# Approximate values from a learned model for materials that may not exist

[ML-r²SCAN+rVV10] amorphous Si46B26Al23Zn5 oxide (remark: a learned potential made the glass): E-modulus = 60 GPa
[ML-r2SCAN] KCaWReSe₈ (space group P2/c): E_f = -0.8 eV atom⁻¹
[ML-r²SCAN+rVV10] PmMn₄BP₆PbO₂₇ (space group P2₁/m): rigidity modulus = 49 GPa
[ML-r²SCAN+rVV10] amorphous Hf80Zr20 oxynitride with 35% N (remark: a learned potential made the glass): ΔEf = -3.0 eV atom⁻¹
[ML-r²SCAN+rVV10] InTe₂MoSe (space group P1): rigidity modulus = 19 GPa
[ML-r2SCAN] ZrN on InAlAs2(001): interfacial energy per unit area (γ_int) = 1.3 J/m²
[ML-r²SCAN+rVV10 with HSE06 band edges] tetragonal CoSn₂(110)/cubic InP(110) (remark: this method failed a lab check): n-type SBH = 0.4 eV
[ML-r²SCAN with HSE06 band edges] Mg2La on SiGe(001) (remark: this method failed a lab check): n-type SBH = 0.4 eV